Machine-learning estimates, not calculations

According to estimated r2SCAN+rVV10, the tetragonal zirconia-type HfO2(001)–K(110) interface (remark: this method failed a lab check: a work of adhesion's change between two substrates) has a separation work of 0.8 J m⁻².